| compound | symmetry | method | polaron mass for electrons [m_e] |
|---|---|---|---|
| La2InTaO7 | Imma, No. 74 | ML-r2SCAN | 1.0 |
| LiTbS2 | R-3m, No. 166 | ML-r2SCAN | 0.7 |
| Y8Sc4Se3S6N6 | Pna2_1, No. 33 | ML-r2SCAN | 2.3 |
| Zr2BeTeWO7 | P-31c | ML-r2SCAN | 1.8 |
| Bi2GeO5 | C2/c, No. 15 | ML-r2SCAN | 1.6 |
| Li3BeSiAsO7 | P2_1/c, No. 14 | ML-r2SCAN | 1.1 |
| CsNdSiSe4 | P2_1, No. 4 | ML-r2SCAN+rVV10 and r2SCAN | 2.2 |
| Ba3ZnTa2O9 | P-3m1 | ML-r2SCAN | 1.7 |
| HfAl3Ag3Cl16 | P-1, No. 2 | ML-r2SCAN+rVV10 and r2SCAN | 8 |
| tellurium(VI) oxide (TeO3) | P4bm, No. 100 | ML-r2SCAN | 0.5 |
| BiCd2O2(PO4) | P-62m, No. 189 | ML-r2SCAN | 1.6 |
| ZrTi3Ge2O12 | I4_1/amd, No. 141 | ML-r2SCAN | 3.6 |